{"formula": "Os(0001)–Hf-terminated HfB2(0001) interface", "xc": "ML-r2SCAN+rVV10", "remark": "this method failed a lab check", "interfacial work of separation [J m-2]": 5.93}
{"formula": "Os(0001)–V2C(111) interface", "xc": "ML-r2SCAN+rVV10", "remark": "this method failed a lab check", "interfacial work of separation [J m-2]": 4.48}
{"formula": "Ni(111)–Ta2O5(110) interface", "xc": "ML-r2SCAN+rVV10", "remark": "this method failed a lab check", "interfacial work of separation [J m-2]": 1.39}
{"formula": "Bi(0001)–Sn-terminated Ti2SnC(0001) interface", "xc": "ML-r2SCAN+rVV10", "remark": "this method failed a lab check", "interfacial work of separation [J m-2]": 0.68}
{"formula": "W(110) on Mo-ended SrMoO3(001) (cubic perovskite structure)", "xc": "ML-r2SCAN+rVV10", "remark": "this method failed a lab check", "interfacial work of separation [J m-2]": 3.29}
{"formula": "Ni(001)–HfN(001) interface", "xc": "ML-r2SCAN+rVV10", "remark": "this method failed a lab check", "interfacial work of separation [J m-2]": 3.73}
{"formula": "Mo(110) on Ta-ended Ta2N(0001) (ε-Fe2N structure)", "xc": "ML-r2SCAN+rVV10", "remark": "this method failed a lab check", "interfacial work of separation [J m-2]": 6.02}
{"formula": "La(001)–NiGe(011) interface", "xc": "ML-r2SCAN+rVV10", "remark": "this method failed a lab check", "interfacial work of separation [J m-2]": 2.88}
{"formula": "Li(110)–CoSi2(110) interface", "xc": "ML-r2SCAN+rVV10", "remark": "this method failed a lab check", "interfacial work of separation [J m-2]": 2.52}
{"formula": "NiAl(110) on VSi2(11−21) (C40 structure)", "xc": "ML-r2SCAN+rVV10", "remark": "this method failed a lab check", "interfacial work of separation [J m-2]": 3.03}
{"formula": "Ba(110)–Sr-terminated SrSnO3(010) interface", "xc": "ML-r2SCAN+rVV10", "remark": "this method failed a lab check", "interfacial work of separation [J m-2]": 1.18}
{"formula": "Cd(0001)–GaN(10−10) interface", "xc": "ML-r2SCAN+rVV10", "remark": "this method failed a lab check", "interfacial work of separation [J m-2]": 1.10}
{"formula": "In(101)–La2O3(0001) interface", "xc": "ML-r2SCAN+rVV10", "remark": "this method failed a lab check", "interfacial work of separation [J m-2]": 0.62}
{"formula": "Ni(001)–NiSi(210) interface", "xc": "ML-r2SCAN+rVV10", "remark": "this method failed a lab check", "interfacial work of separation [J m-2]": 4.06}
{"formula": "Tl(0001)–YF3(001) interface", "xc": "ML-r2SCAN+rVV10", "remark": "this method failed a lab check", "interfacial work of separation [J m-2]": 0.41}
{"formula": "Bi(0001)–Al2SiO5(101) interface", "xc": "ML-r2SCAN+rVV10", "remark": "this method failed a lab check", "interfacial work of separation [J m-2]": 0.28}